ML estimates for materials that may not exist (not simulated directly).

Within ML-r²SCAN+rVV10, amorphous As40Ge17Te25Se18 (remark: a learned potential made the glass) is found to have a Young's modulus (Y) of 21.8 GPa.

Within ML-r²SCAN, Sc3Ti3Co2Si7 (I4/m) is found to have a shear modulus of 95 GPa.

Se vacancy migration in NaNi3Sn4Se10 (Fmmm) (path: the easiest) was studied in ML-r²SCAN on a learned potential's paths, where its Em equals 0.92 eV.

GaN(100) [F-43m] with a ScRh3(100) [Pm-3m] overlayer, lattice match 2 was studied in ML-r²SCAN+rVV10 with HSE06 band edges (remark: this method failed a lab check), where its Schottky barrier height for electrons equals 1.10 eV.

AgInS2(101) [I-42d] with a MnBi(10-11) [P63/mmc] overlayer was studied in ML-r²SCAN+rVV10 with HSE06 band edges (remark: this method failed a lab check), where its Schottky barrier height for electrons equals 0.14 eV.

Within ML-r²SCAN+rVV10, NaYSe2 (R-3m) is found to have a hole effective mass mp* of 0.81 m₀.

Within ML-r²SCAN+rVV10 with HSE06 band edges, Pd on Cs's site in CsTmS2 (R-3m) (remark: further charges may be stable; 4f levels left out) is found to have a donor level (0/+) above Ev of 0.87 eV.

Within ML-HSE06, AgNiInCl6 (P-31c) is found to have an estimated Eg of 3.59 eV.

CoSb2O4 (P42/m) was studied in ML-HSE06, where its high-frequency relative permittivity equals 4.33.

The (01-18) surface of Hf2Ta2Pb2C3 (R-3m) was studied in an ML model of the study of adsorption in HSE06+D4 (starting from r²SCAN's structures), where its adsorption energy ΔE_Cl calculated with HSE06+D4 equals -2.29 eV.

Within ML-r²SCAN+rVV10, B2H7C9SO4 (Pm) is found to have an effective mass of electrons of 3.5 m₀.

Within an ML model of the study of adsorption in HSE06+D4 (starting from r²SCAN's structures), the (100) facet of Ag8Al8SeS15 (C2) is found to have an adsorption energy ΔE_H calculated with HSE06+D4 of 0.36 eV.